Approximate values from a learned model for known or invented materials (not simulated directly)

Task: estimate the ML-DFT-r2SCAN result for Sc5U2AlCu3Au5 (P321).
Answer: CIELAB lightness L* 77.7

Q: What does ML-DFT-r2SCAN give for Hf3Sn2IrPd6 (P1)?
A: The CIELAB lightness L* is 75.3.

Q: What does ML-DFT-r2SCAN give for TiIrNiAl (F-43m)?
A: The CIELAB lightness L* is 73.1.

Q: What does ML-DFT-r2SCAN give for Pt2AgZn3 (P4/mmm)?
A: The CIELAB lightness L* is 83.4.

Q: What does ML-DFT-r2SCAN give for La2Rh6Ir (Fm-3m)?
A: The CIELAB lightness L* is 81.1.

Q: What does ML-DFT-r2SCAN give for Pd3Pt2Ge6 (R-3m)?
A: The CIELAB lightness L* is 81.8.

Task: estimate the ML-DFT-r2SCAN result for Sc3CuB (Cmcm).
Answer: CIELAB lightness L* 72.9

Task: estimate the ML-DFT-r2SCAN result for CaIrZn (Pnma).
Answer: CIELAB lightness L* 79.2